a Pb(001)/MgSiN₂(010) stack was studied in ML-r²SCAN+rVV10 with HSE06 band edges, where its Ec − EF at the interface equals 2.92 eV. Within ML-r²SCAN+rVV10 with HSE06 band edges, a Ni(111)/KTaO₃(110) stack is found to have an Ec − EF at the interface of -0.20 eV. Within ML-r²SCAN+rVV10 with HSE06 band edges, a Bi(0001)/tetragonal zirconia-type ZrO₂(101) stack is found to have an Ec − EF at the interface of 1.68 eV. an Al(111)/InTaO₄(010) stack was studied in ML-r²SCAN+rVV10 with HSE06 band edges, where its Ec − EF at the interface equals 1.09 eV.